| compound | symmetry | theory | εs |
|---|---|---|---|
| ZnSnP2 | I-42d | ML-r²SCAN and r²SCAN+rVV10 | 13 |